Estimates, from a fitted model

For each compound: ML-estimated fundamental band gap [eV]; ML-estimated coefficient of linear thermal expansion [10⁻⁶/K]
Al0.64In0.13B0.092Ga0.138N 4.2 4.9
PbBi0.7Sb1.3Te4 (R-3m) 0.20 17.1
Cl6Sn4Te 2.6 24.0
Ti0.7Co3Sn0.3C12BrO12 2.8 11.8
Ce0.95Gd0.05O2 3.2 11.3
SiAgIrSe4 1.3 10.0
Zn0.86Mn0.14Ga2Se4 2.4 9.1
Cs2ReH9 5.1 34.1